Machine-learning estimates, not calculations

formula	method	remark	work of separation [J/m²]
MoB2 (10-14) (R-3m) on a RuB2 (100) (Pmmn) substrate	surrogate r2SCAN+rVV10	-	3.8
P6/mmm LaGa2(10-12) on I4/mmm NbPd3(001)	surrogate r2SCAN+rVV10	-	2.9
Ti2GaN (10-10) (P6_3/mmc) on an AuSn (10-11) (P6_3/mmc) substrate	surrogate r2SCAN+rVV10	-	1.7
P-62m SrAs(10-10) on Fm-3m Li2Se(110)	surrogate r2SCAN+rVV10	-	0.8
Zn(0001) on TaSi2(0001) (C40 structure)	surrogate r2SCAN+rVV10	this method has passed no lab check, and failed one on pairs that react	2.2
CaS (100) (Fm-3m) on a PbS (110) (Fm-3m) substrate	surrogate r2SCAN+rVV10	-	0.6
ZrGe (010) (Pnma) on a Rh (100) (Fm-3m) substrate	surrogate r2SCAN+rVV10	-	4.4
P63/mmc InSe(0001) on Fm-3m CdO(100)	surrogate r2SCAN+rVV10	-	0.4
Tc (10-11) (P6_3/mmc) on a Pt (110) (Fm-3m) substrate	surrogate r2SCAN+rVV10	-	5.2
Pb(111) on MoO2(010) (tugarinovite structure)	surrogate r2SCAN+rVV10	this method has passed no lab check, and failed one on pairs that react	0.5
Ni(111) on N-ended TaN(10−12) (tungsten carbide structure)	surrogate r2SCAN+rVV10	this method has passed no lab check, and failed one on pairs that react	2.9
Ti3AlC2 (0001) (P6_3/mmc) on an InSe (0001) (P6_3/mmc) substrate	surrogate r2SCAN+rVV10	this method failed a lab check: work of separation	2.4
CoGa (110) (Pm-3m) on a ThGe (100) (Fm-3m) substrate	surrogate r2SCAN+rVV10	-	2.3
LaMg (110) (Pm-3m) on a BeTe (110) (F-43m) substrate	surrogate r2SCAN+rVV10	this method failed a lab check: work of separation	1.3
Mo2N (001) (I4_1/amd) on an ErSb (100) (Fm-3m) substrate	surrogate r2SCAN+rVV10	-	2.8
Cu (110) (Fm-3m) on a SrIn2P2 (0001) (P6_3/mmc) substrate	surrogate r2SCAN+rVV10	this method failed a lab check: work of separation	2.4
LaCu2 (0001) (P6/mmm) on a CoGa (110) (Pm-3m) substrate	surrogate r2SCAN+rVV10	-	2.7
ThIr5 (11-21) (P6/mmm) on a Cr3C (010) (Pnma) substrate	surrogate r2SCAN+rVV10	-	6
SrP (10-10) (P-62m) on a Ca3SnO (110) (Pm-3m) substrate	surrogate r2SCAN+rVV10	-	1.3
P4/mbm Hf3Si2(110) on P-6m2 ZrTe(10-11)	surrogate r2SCAN+rVV10	-	3.2
V3B4 (112) (Immm) on a MoTe2 (001) (P2_1/m) substrate	surrogate r2SCAN+rVV10	-	0.9
Cmcm TiSi2(010) on Fm-3m KCl(100)	surrogate r2SCAN+rVV10	this method failed a lab check: work of separation	0.4
Co2MnSi (110) (Fm-3m) on a LiZnN (110) (F-43m) substrate	surrogate r2SCAN+rVV10	this method failed a lab check: work of separation	2
P42/mnm IrO2(110) on P4/nmm CaHCl(001)	surrogate r2SCAN+rVV10	this method failed a lab check: work of separation	0.6
Nb (110) on top of N-terminated TaN (10−12) (tungsten carbide structure)	surrogate r2SCAN+rVV10	this method has passed no lab check, and failed one on pairs that react	3.8
Ti3AlC2 (0001) (P6_3/mmc) on a CuAu3 (110) (Pm-3m) substrate	surrogate r2SCAN+rVV10	-	4.1
TiAl3 (112) (I4/mmm) on a PrMg (110) (Pm-3m) substrate	surrogate r2SCAN+rVV10	-	2.2
PbS (100) (Fm-3m) on a BaO2 (001) (I4/mmm) substrate	surrogate r2SCAN+rVV10	-	0.4
Ni2Ge (100) (Pnma) on a LaZn (110) (Pm-3m) substrate	surrogate r2SCAN+rVV10	-	2.8
Ag (111) on top of CoSi (110) (FeSi structure)	surrogate r2SCAN+rVV10	this method has passed no lab check, and failed one on pairs that react	2.1
Au (110) (Fm-3m) on an InGaP2 (112) (P-4m2) [zincblende (110)] substrate	surrogate r2SCAN+rVV10	this method failed a lab check: work of separation	1.5
Na (100) (Im-3m) on a MgSe (100) (Fm-3m) substrate	surrogate r2SCAN+rVV10	this method failed a lab check: work of separation	0.5